{"formula": "WSi2/6H-SiC(000-1) interface", "xc": "ML-r²SCAN with HSE06 band edges", "remark": "this method failed a lab check", "electron barrier [eV]": 1.29}
{"formula": "In0.75Al0.25As0.9375P0.0625/ZnSe1−xTex (x = 0.375) heterojunction, coherently strained to (110)-oriented InP", "xc": "ML-HSE06 + SOC", "remark": "this method failed a lab check", "hole barrier from the first layer into the second [eV]": 0.40}
{"formula": "a-Hf0.31Bi0.29Mg0.27Ti0.13O1.585", "xc": "ML-r²SCAN+rVV10", "remark": "a learned potential made the glass", "formation energy [eV/atom]": -2.82}
{"formula": "bixbyite-type bismuth sesquioxide", "case": "(110)-oriented surface", "xc": "ML-r²SCAN+rVV10", "surface energy [J/m²]": 0.43}
{"formula": "SrSiO3", "sg": "Pm-3m", "case": "C on Si's site, in the growth that favours it most", "xc": "ML-r²SCAN with HSE06 band edges", "remark": "further charges may be stable", "formation energy with Fermi level in mid gap [eV]": 3.07}
{"formula": "HgGa8ZnSb8S2", "sg": "R3m, no. 160", "case": "zinc monovacancy", "xc": "ML-r²SCAN with HSE06 band edges", "remark": "further charges may be stable", "transition level above valence band (0/-1) [eV]": 0.00}
{"formula": "Ra2LaWO6", "sg": "P21/c", "xc": "ML-HSE06", "predicted band gap [eV]": 0.97}
{"formula": "Fe2Ce5B6", "sg": "P-43m, no. 215", "xc": "ML-r2SCAN", "remark": "without LO-TO splitting", "top optical phonon [cm⁻¹]": 794}
{"formula": "KNaUSiO6", "sg": "P42/m", "xc": "ML-r²SCAN+U", "mean electron mass [electron masses]": 35}
{"formula": "Mo(110)/1L-PdS2 junction", "xc": "ML-r²SCAN+rVV10", "unrelaxed work of separation [J/m²]": 4.59}
{"formula": "crystalline Re3Ti/Al2O3 interface, with 4.5 O/nm² at the interface", "xc": "ML-r2SCAN", "remark": "a learned potential made the glass", "unrelaxed work of separation [J/m²]": 2.24}
{"formula": "Ir(100)/1L-SnS junction", "xc": "ML-r²SCAN+rVV10", "unrelaxed work of separation [J/m²]": 2.86}
{"formula": "sodium metaphosphate", "sg": "P-1, no. 2", "case": "chlorine at the oxygen position", "xc": "ML-HSE06", "remark": "further charges may be stable", "transition level above valence band (0/-1) [eV]": 4.49}
{"formula": "Ta3Nb3In4Sb6Pd8", "sg": "P1, no. 1", "xc": "ML-r²SCAN+rVV10", "predicted band gap [eV]": 0.37}
{"formula": "Nb3Pb2AgO10", "sg": "Imm2, no. 44", "xc": "ML-r²SCAN+U", "predicted band gap [eV]": 2.00}
{"formula": "a-SiAlOxNy (Si:Al = 92:8, O:N = 57:43)", "xc": "ML-r²SCAN+rVV10", "remark": "a learned potential made the glass", "density [g/cm³]": 2.71}
{"formula": "largely disordered LuRu/ZrO2 interface, with 2 O/nm² at the interface", "xc": "ML-r2SCAN", "remark": "a learned potential made the glass", "unrelaxed work of separation [J/m²]": 4.86}
{"formula": "Zn2MgSe3", "sg": "Cc, no. 9", "case": "aluminum at the magnesium position", "xc": "ML-r²SCAN with HSE06 band edges", "remark": "further charges may be stable", "transition level above valence band (+1/0) [eV]": 2.78}
{"formula": "CdMgSe2", "sg": "Pmc21, no. 26", "xc": "ML-r²SCAN+rVV10", "predicted band gap [eV]": 2.09}
{"formula": "calcium metastannate", "sg": "C2/m, no. 12", "xc": "ML-r2SCAN", "bulk modulus [GPa]": 115}
{"formula": "Pd2Ga2CaBa2N6", "sg": "P2/c, no. 13", "case": "(010)-oriented surface", "xc": "ML-r2SCAN", "work function [eV]": 2.98}
{"formula": "YSbSe3", "sg": "P21/m, no. 11", "case": "fluorine at the selenium position", "xc": "ML-HSE06", "remark": "further charges may be stable", "transition level above valence band (0/-1) [eV]": 1.12}
{"formula": "Y3SiTe2", "sg": "I4/mmm, no. 139", "xc": "ML-r²SCAN+rVV10", "bulk modulus [GPa]": 65}
{"formula": "Zn4B6O13", "sg": "I-43m", "xc": "ML-r2SCAN", "electronic permittivity by r2SCAN": 3.19}